Machine-learning estimates, not calculations

ML-HSE06 run on tetragonal GeO2, Ta_Ge-V_Ge complex finished: binding energy of the neutral pair = 3.62 eV